Estimates for ideal, clean interfaces

Crystal  Functional  Remark  Work of separation [J/m2]
Fd-3m ZrMo2(110) on Pm-3m Sc3InN(110)  ML-estimated r2SCAN+rVV10  -  3.1
Be(0001)/fluorite-structured CeO2(111) stack  ML-estimated r2SCAN+rVV10  this method failed a lab check: a work of adhesion's change between two substrates  1.79